## orthorhombic Cd8Hg2S5O5 [Pmmm, no. 47]
ML-HSE results
estimated band-gap energy: 0.71 eV

## amorphous Ge30Hf26Ta25Zr19 oxide
ML-r2SCAN+rVV10 results
remark: a learned potential made the glass
E-modulus: 98 GPa

## tetragonal Au8GeS6 [P-421m, no. 113]
ML-r²SCAN results
static dielectric constant κ: 10.3

## HgGaBSe4 [I-4]
ML-HSE06+D3 results
formation energy from the elements: -0.41 eV/atom

## SrZnGe2O6 [C2/c]
ML-r2SCAN and HSE06 results
electronic dielectric constant: 3.24

## Tl3YAs2O6 [P-3m1]
ML-r²SCAN results
incompressibility: 34.9 GPa

## Ta(110)/RuSb2(010) Schottky contact
ML-r2SCAN+rVV10 with HSE06 band edges results
remark: this method failed a lab check
n-SBH: -0.10 eV

## a-Ga0.9Ta0.1O1.6/GaN insulator-semiconductor interface
ML-r2SCAN with hybrid band edges results
remark: a learned potential made the glass; this method failed a lab check
electron barrier height: 0.66 eV